Surrogate-model predictions

Crystal & Theory & Remark & Result \\
\hline
Fd-3m LaRu2(100) on Pnma NaMgF3(101) & estimated r2SCAN+rVV10 & this method failed a lab check: work of separation & ideal work of separation (W_sep) 0.9 J m-2 \\
PrB6(111)/Ti3InN(111) & estimated r2SCAN+rVV10 & - & ideal work of separation (W_sep) 3.5 J m-2 \\
PaIr3(100)/cubic SrZrO3(110) & estimated r2SCAN+rVV10 & this method failed a lab check: work of separation & ideal work of separation (W_sep) 2 J m-2 \\
Fe2B(211)/Mo2N(101) & estimated r2SCAN+rVV10 & - & ideal work of separation (W_sep) 4.9 J m-2 \\
ZrB12(111)/La10Si8O3(10-10) & estimated r2SCAN+rVV10 & - & ideal work of separation (W_sep) 3.3 J m-2 \\
NbIr(110)/ScF3(100) & estimated r2SCAN+rVV10 & this method failed a lab check: work of separation & ideal work of separation (W_sep) 0.9 J m-2 \\
film of Sb(0001) on trigonal boria-structured B2O3(01−11) & estimated r2SCAN+rVV10 & this method failed a lab check: a work of adhesion's change between two substrates & separation work 0.2 J m-2 \\
Mo(110) on NiGe(011) (MnP structure) & estimated r2SCAN+rVV10 & this method has passed no lab check, and failed one on pairs that react & separation work 3.4 J m-2 \\